ML estimates for real and hypothetical materials (not calculations)

When AuInTe2 (No. 115) is calculated with ML-DFT-r2SCAN, the isochoric specific heat at 298 K is 0.172 J/(g K).

We ran ML-r2SCAN + spin-orbit coupling on Tl2TiCl6 (Fm-3m) and found that its conduction spin splitting is 0.0 meV.